monoclinic C13H8Cl3PdN2O in Pc, #7 by ML-r²SCAN+rVV10 -> electron effective mass 8.5 m_e
monoclinic Rb2UI4Cl2 in C2/m, #12 by ML-r²SCAN+rVV10 -> electron effective mass 16.7 m_e